Machine-learning estimates for possibly hypothetical materials

sodium tantalate–PbZr₀.₂₅Ti₀.₇₅O₃ heterointerface on a (001) Sr₀.₅Pb₀.₅Sn₀.₇₅Ti₀.₂₅O₃ substrate
functional: an ML model of a dielectric-dependent hybrid + spin-orbit coupling
remark: this method failed a lab check
hole barrier from the first layer into the second: -1.01 eV

BaHf0.25Sn0.75O3/La0.5Bi0.5YO3 on BaHf0.25Sn0.75O3(001)
functional: an ML model of a dielectric-dependent hybrid + spin-orbit coupling
remark: this method failed a lab check
hole barrier from the first layer into the second: -1.59 eV

β-Ga₂O₃–β-AlGaO₃ heterointerface on a (2̄01) β-Al₁.₅Ga₀.₅O₃ substrate
functional: an ML model of a dielectric-dependent hybrid + spin-orbit coupling
remark: this method failed a lab check
hole barrier from the first layer into the second: 0.22 eV

LaInO3/PbTiO3 on SrTiO3(001)
functional: an ML model of a dielectric-dependent hybrid + spin-orbit coupling
remark: this method failed a lab check
hole barrier from the first layer into the second: -0.88 eV

potassium tantalate–LaAl₀.₂₅Sc₀.₇₅O₃ heterointerface on a (001) K₀.₅Ag₀.₅NbO₃ substrate
functional: an ML model of a dielectric-dependent hybrid + spin-orbit coupling
remark: this method failed a lab check
hole barrier from the first layer into the second: -0.16 eV

CaZr₀.₇₅Ti₀.₂₅O₃–potassium niobate heterointerface on a (001) KTaO₃ substrate
functional: an ML model of a dielectric-dependent hybrid + spin-orbit coupling
remark: this method failed a lab check
hole barrier from the first layer into the second: -0.38 eV

Sr₀.₅Pb₀.₅SnO₃–BaSn₀.₂₅Ti₀.₇₅O₃ heterointerface on a (001) SrSnO₃ substrate
functional: an ML model of a dielectric-dependent hybrid + spin-orbit coupling
remark: this method failed a lab check
hole barrier from the first layer into the second: 0.49 eV

β-Al₀.₇₅In₀.₅Ga₀.₇₅O₃–β-Al₀.₇₅In₀.₂₅GaO₃ heterointerface on a (001) β-AlIn₀.₅Ga₀.₅O₃ substrate
functional: an ML model of a dielectric-dependent hybrid + spin-orbit coupling
remark: this method failed a lab check
hole barrier from the first layer into the second: 0.07 eV

sodium antimonate–Sr₀.₅Ca₀.₅Sn₀.₂₅Ti₀.₇₅O₃ heterointerface on a (001) SrTiO₃ substrate
functional: an ML model of a dielectric-dependent hybrid + spin-orbit coupling
remark: this method failed a lab check
hole barrier from the first layer into the second: -0.80 eV

β-Al0.5In0.25Ga1.25O3/β-AlIn0.25Ga0.75O3 on β-In0.25Ga1.75O3(010)
functional: an ML model of a dielectric-dependent hybrid + spin-orbit coupling
remark: this method failed a lab check
hole barrier from the first layer into the second: 0.17 eV

β-Al₀.₇₅In₀.₅Ga₀.₇₅O₃–β-Al₁.₅In₀.₅O₃ heterointerface on a (001) β-Al₀.₅In₀.₂₅Ga₁.₂₅O₃ substrate
functional: an ML model of a dielectric-dependent hybrid + spin-orbit coupling
remark: this method failed a lab check
hole barrier from the first layer into the second: 0.37 eV

β-Al0.25In0.25Ga1.5O3/β-In0.5Ga1.5O3 on β-Ga2O3(001)
functional: an ML model of a dielectric-dependent hybrid + spin-orbit coupling
remark: this method failed a lab check
hole barrier from the first layer into the second: -0.11 eV

Ba0.5Sr0.5HfO3/PbZr0.25Ti0.75O3 on PrScO3(001)
functional: an ML model of a dielectric-dependent hybrid + spin-orbit coupling
remark: this method failed a lab check
hole barrier from the first layer into the second: -1.40 eV

calcium stannate–yttrium indium oxide heterointerface on a (001) PrScO₃ substrate
functional: an ML model of a dielectric-dependent hybrid + spin-orbit coupling
remark: this method failed a lab check
hole barrier from the first layer into the second: -0.94 eV

β-Al0.75Ga1.25O3/β-AlGaO3 on β-Al1.25In0.25Ga0.5O3(001)
functional: an ML model of a dielectric-dependent hybrid + spin-orbit coupling
remark: this method failed a lab check
hole barrier from the first layer into the second: 0.06 eV

β-In₀.₂₅Ga₁.₇₅O₃–β-Al₀.₇₅Ga₁.₂₅O₃ heterointerface on a (2̄01) β-Al₀.₇₅Ga₁.₂₅O₃ substrate
functional: an ML model of a dielectric-dependent hybrid + spin-orbit coupling
remark: this method failed a lab check
hole barrier from the first layer into the second: 0.32 eV

potassium tantalate–KTa₀.₂₅Sb₀.₇₅O₃ heterointerface on a (001) SrTiO₃ substrate
functional: an ML model of a dielectric-dependent hybrid + spin-orbit coupling
remark: this method failed a lab check
hole barrier from the first layer into the second: 0.33 eV

lead zirconate–calcium hafnate heterointerface on a (001) GdScO₃ substrate
functional: an ML model of a dielectric-dependent hybrid + spin-orbit coupling
remark: this method failed a lab check
hole barrier from the first layer into the second: 1.17 eV

PbHf₀.₂₅Sn₀.₇₅O₃–KTa₀.₂₅Nb₀.₇₅O₃ heterointerface on a (001) PrScO₃ substrate
functional: an ML model of a dielectric-dependent hybrid + spin-orbit coupling
remark: this method failed a lab check
hole barrier from the first layer into the second: 0.47 eV

Ba0.5Pb0.5Hf0.75Ti0.25O3/KTaO3 on SrTiO3(001)
functional: an ML model of a dielectric-dependent hybrid + spin-orbit coupling
remark: this method failed a lab check
hole barrier from the first layer into the second: 1.01 eV

La0.5Bi0.5LuO3/Sr0.5Pb0.5Zr0.5Hf0.5O3 on BaSn0.25Ti0.75O3(001)
functional: an ML model of a dielectric-dependent hybrid + spin-orbit coupling
remark: this method failed a lab check
hole barrier from the first layer into the second: 0.25 eV

PbHf0.25Ti0.75O3/KTa0.5Nb0.5O3 on SrTiO3(001)
functional: an ML model of a dielectric-dependent hybrid + spin-orbit coupling
remark: this method failed a lab check
hole barrier from the first layer into the second: 1.17 eV

Ba0.5Sr0.5ZrO3/Sr0.5Pb0.5SnO3 on SrSnO3(001)
functional: an ML model of a dielectric-dependent hybrid + spin-orbit coupling
remark: this method failed a lab check
hole barrier from the first layer into the second: -0.89 eV

Ca₀.₅Pb₀.₅ZrO₃–strontium stannate heterointerface on a (001) Sr₀.₅Ca₀.₅Zr₀.₇₅Ti₀.₂₅O₃ substrate
functional: an ML model of a dielectric-dependent hybrid + spin-orbit coupling
remark: this method failed a lab check
hole barrier from the first layer into the second: 1.78 eV

β-Ga2O3/β-AlIn0.25Ga0.75O3 on β-In0.25Ga1.75O3(−201)
functional: an ML model of a dielectric-dependent hybrid + spin-orbit coupling
remark: this method failed a lab check
hole barrier from the first layer into the second: 0.09 eV

lead titanate–K₀.₅Ag₀.₅Ta₀.₇₅Sb₀.₂₅O₃ heterointerface on a (001) NdGaO₃ substrate
functional: an ML model of a dielectric-dependent hybrid + spin-orbit coupling
remark: this method failed a lab check
hole barrier from the first layer into the second: 1.12 eV

CaZr₀.₅Ge₀.₅O₃–NaTa₀.₅Sb₀.₅O₃ heterointerface on a (001) KTaO₃ substrate
functional: an ML model of a dielectric-dependent hybrid + spin-orbit coupling
remark: this method failed a lab check
hole barrier from the first layer into the second: 0.02 eV

lanthanum gallate–lanthanum scandate heterointerface on a (001) NdGaO₃ substrate
functional: an ML model of a dielectric-dependent hybrid + spin-orbit coupling
remark: this method failed a lab check
hole barrier from the first layer into the second: -0.19 eV

PbSn₀.₇₅Ti₀.₂₅O₃–barium titanate heterointerface on a (001) YInO₃ substrate
functional: an ML model of a dielectric-dependent hybrid + spin-orbit coupling
remark: this method failed a lab check
hole barrier from the first layer into the second: 0.35 eV

Sr₀.₅Ca₀.₅SnO₃–CaZr₀.₇₅Ti₀.₂₅O₃ heterointerface on a (001) KNbO₃ substrate
functional: an ML model of a dielectric-dependent hybrid + spin-orbit coupling
remark: this method failed a lab check
hole barrier from the first layer into the second: -0.43 eV

potassium tantalate–BaSn₀.₅Ti₀.₅O₃ heterointerface on a (001) KTa₀.₅Sb₀.₅O₃ substrate
functional: an ML model of a dielectric-dependent hybrid + spin-orbit coupling
remark: this method failed a lab check
hole barrier from the first layer into the second: 0.05 eV

La₀.₅Y₀.₅LuO₃–Sr₀.₅Pb₀.₅ZrO₃ heterointerface on a (001) K₀.₅Ag₀.₅NbO₃ substrate
functional: an ML model of a dielectric-dependent hybrid + spin-orbit coupling
remark: this method failed a lab check
hole barrier from the first layer into the second: -0.35 eV